Task: estimate the ML-r2SCAN+rVV10 result for the silver indium antimonide AgInSb (space group P-3m1, No. 164).
Answer: atomization energy per atom 2.85 eV atom⁻¹

Q: What does ML-r2SCAN+rVV10 give for Cu2HgBe2O6 (space group P1)?
A: The atomization energy per atom is 4.51 eV atom⁻¹.

Task: estimate the ML-r2SCAN meta-GGA result for the Y-Pd compound Y₃Pd₂ (space group C2/m, No. 12).
Answer: atomization energy per atom 4.82 eV atom⁻¹

Q: What does ML-r2SCAN meta-GGA give for Sc2SiBSe (space group P-6m2)?
A: The atomization energy per atom is 5.43 eV atom⁻¹.

Task: estimate the ML-r2SCAN meta-GGA result for CrNiN (space group R-3m).
Answer: atomization energy per atom 4.64 eV atom⁻¹

Q: What does ML-r2SCAN meta-GGA give for the Sr-Al-Sn compound Sr₂Al₅Sn₃ (space group P-4m2, No. 115)?
A: The atomization energy per atom is 3.36 eV atom⁻¹.

Q: What does ML-r2SCAN meta-GGA give for Au2B (space group P-3m1)?
A: The atomization energy per atom is 4.14 eV atom⁻¹.

Task: estimate the ML-r2SCAN meta-GGA result for Ca3Ni4 (space group R-3).
Answer: atomization energy per atom 3.58 eV atom⁻¹

Task: estimate the ML-r2SCAN meta-GGA result for the barium gold oxide Ba₅Au₂O₂ (space group P4/mmm, No. 123).
Answer: atomization energy per atom 4.04 eV atom⁻¹

Task: estimate the ML-r2SCAN meta-GGA result for the vanadium ruthenium carbide V₂RuC (space group R-3m, No. 166).
Answer: atomization energy per atom 6.23 eV atom⁻¹

Task: estimate the ML-r2SCAN meta-GGA result for BaMnGa₂SiIrPt₂ (space group P4/nmm, No. 129).
Answer: atomization energy per atom 4.98 eV atom⁻¹

Q: What does ML-r2SCAN meta-GGA give for Ca₆SiSb₁₂Pd₉Pt₇ (space group P-4m2, No. 115)?
A: The atomization energy per atom is 4.29 eV atom⁻¹.

Task: estimate the ML-r2SCAN meta-GGA result for the rhodium zinc silicide Rh₂ZnSi (space group P4/mmm, No. 123).
Answer: atomization energy per atom 4.98 eV atom⁻¹

Task: estimate the ML-r2SCAN meta-GGA result for Sr₂Al₂Ge₄PtRh (space group Fm-3m, No. 225).
Answer: atomization energy per atom 4.36 eV atom⁻¹

Task: estimate the ML-r2SCAN+rVV10 result for the calcium yttrium magnesium nitride CaY₇MgN₆ (space group P6₃/mmc, No. 194).
Answer: atomization energy per atom 5.86 eV atom⁻¹

Q: What does ML-r2SCAN+rVV10 give for Hg6Sb3P (space group P21/c)?
A: The atomization energy per atom is 1.67 eV atom⁻¹.